Estimated by a model fitted to DFT

* β-Ga2O3, single Mn interstitial paired with an extra Co atom between lattice sites at nearest-neighbour distance: ML-HSE06 binding energy with pair and constituents neutral 0.21 eV
* diamond cubic Si (Fd-3m), Se on the Si site paired with a Cu interstitial: estimated HSE06 binding energy (positive if they attract) (between neutral defects) 0.78 eV
* ZrSiO4 (I41/amd), vacancy-mediated sulfur diffusion, zircon-type, on O's site, paired with a vacancy of O, charge 0: ML-r2SCAN migration barrier 4.02 eV
* Si2N2O (Cmc21), F(i)^+1, orthorhombic: estimated r2SCAN migration barrier 1.27 eV
* polar orthorhombic HfO2, complex of a Ca_Hf substitution and an extra, interstitial sodium atom: ML-estimated HSE06 (remark: shallow levels aren't counted) +1/-1 level, VBM-referenced 0.99 eV
* cubic GaSb, N on Sb's site next to Te on Sb's site: ML-predicted HSE06 binding energy with the Fermi level at the valence band's top 0.08 eV
* 4H-SiC (P63mc), single H interstitial immediately neighbouring the K_Si substitutional defect: ML-HSE06 pair binding energy (K_Si(-1) + H_i(-1) → K_Si–H_i(-2)) 2.51 eV
* cubic Y2O3, interstitial oxygen beside a Cl_O substitution: ML-predicted HSE06 binding energy of the -1 complex 1.11 eV
* SiGe, ordered as zinc blende (the real alloy is random), C on Ge's site next to Re on Ge's site: ML-HSE06 binding energy (positive if they attract) (between neutral defects) 0.18 eV
* diamond, In on the C sublattice immediately neighbouring one Ni atom in an interstitial position: surrogate HSE06 (remark: shallow levels aren't counted) charge transition level (0/-1) below the conduction band minimum 1.79 eV
* zinc-blende InP (F-43m), gallium at a phosphorus site paired with a nickel atom at an interstitial site: surrogate HSE06 pair binding energy (Ga_P(+1) + Ni_i(0) → Ga_P–Ni_i(+1)) 0.76 eV
* α-Al2O3, 1NN complex of Se on the O sublattice with the Li-on-Al substitution: ML-estimated HSE06 (remark: shallow levels aren't counted) thermodynamic charge transition level (0/-1) from the valence band 2.5 eV
* zinc-blende GaAs (F-43m), one As atom in place of a host Ga atom as a nearest neighbour of an extra Li atom between lattice sites: surrogate HSE06 (remark: shallow levels aren't counted) transition level above valence band (+1/-1) 1.32 eV
* β-Si3N4, substitutional Ge on the Si sublattice next to interstitial Li: ML-estimated HSE06 charge-neutral pair binding energy 0.77 eV
* zinc-blende GaP, In atom occupying a Ga site beside In in place of one Ga atom: ML-HSE06 energy gain upon In_Ga(0) + In_Ga(0) → In_Ga–In_Ga(0) 0 eV
* 2H-MoS2 (P63/mmc), nearest-neighbour configuration of the H interstitial and La substituting for Mo: ML-estimated HSE06 E_B (neutral) 1.65 eV